# A fitted model's guesses for real and hypothetical materials (not simulated directly)

Ho2IrO4S in Pbcm, no. 57 by ML-r2SCAN shifted to the HSE06 gap → refractive index at 589 nm 2.51
Ba3BrInSe4 in P1, no. 1 by ML-r2SCAN+rVV10 shifted to the HSE06 gap → refractive index at 589 nm 2.37
I4KLi2Rb in P2/m, no. 10 by ML-r2SCAN+rVV10 shifted to the HSE06 gap → refractive index at 589 nm 1.86
Te8H4CuN2O4 in Pnma by ML-r2SCAN+rVV10 shifted to the HSE06 gap → refractive index at 589 nm 3.15
BBeO5Ta in P4/nmm, no. 129 by ML-r2SCAN shifted to the HSE06 gap → refractive index at 589 nm 1.97
Cd2MnO8P2 in P-1, no. 2 by ML-r2SCAN+U shifted to the HSE06 gap → refractive index at 589 nm 1.75
BC2Cs in P42/mmc, no. 131 by ML-r2SCAN shifted to the HSE06 gap → refractive index at 589 nm 2.37
Li3AgZn2Ge2O8 in P-4 by ML-r2SCAN shifted to the HSE06 gap → refractive index at 589 nm 1.83
CsI4KNa2 in Pmn21, no. 31 by ML-r2SCAN shifted to the HSE06 gap with spin–orbit coupling → refractive index at 589 nm 1.80
CdHg2S2Se in Cm, no. 8 by ML-r2SCAN shifted to the HSE06 gap → refractive index at 589 nm 2.83
BaCl6FrTl in P312, no. 149 by ML-r2SCAN+rVV10 shifted to the HSE06 gap → refractive index at 589 nm 1.73
NaInBr4 in Pnma by ML-r2SCAN+rVV10 shifted to the HSE06 gap → refractive index at 589 nm 1.85
CoMnO6Y2 in P21/c, no. 14 by ML-r2SCAN+U shifted to the HSE06 gap → refractive index at 589 nm 2.48
Ba2O6Tl3U in C2/m, no. 12 by ML-r2SCAN+U shifted to the HSE06 gap → refractive index at 589 nm 2.32
Br6LiOsRb in P-31c, no. 163 by ML-r2SCAN+rVV10 shifted to the HSE06 gap → refractive index at 589 nm 1.99
F5Ir in Pbcm, no. 57 by ML-r2SCAN+U+rVV10 shifted to the HSE06 gap → refractive index at 589 nm 2.03
Al2S3SeZn in P1, no. 1 by ML-r2SCAN shifted to the HSE06 gap → refractive index at 589 nm 2.32
O6TiY2Zn in P21/c, no. 14 by ML-r2SCAN shifted to the HSE06 gap → refractive index at 589 nm 2.15
LaYGa2O6 in P31m by ML-r2SCAN shifted to the HSE06 gap → refractive index at 589 nm 2.02
C4H8N16O2 in P-1, no. 2 by ML-r2SCAN+rVV10 shifted to the HSE06 gap → refractive index at 589 nm 1.85
Mn2O6Te in P-421c, no. 114 by ML-r2SCAN+U shifted to the HSE06 gap → refractive index at 589 nm 2.61
H7Mg2NaRu in P63/mmc, no. 194 by ML-r2SCAN shifted to the HSE06 gap → refractive index at 589 nm 1.94
Cr3Na4S8Sc in R-3m, no. 166 by ML-r2SCAN+rVV10 shifted to the HSE06 gap → refractive index at 589 nm 2.73
Ba2PdPuO6 in C2/m by ML-r2SCAN shifted to the HSE06 gap → refractive index at 589 nm 3.19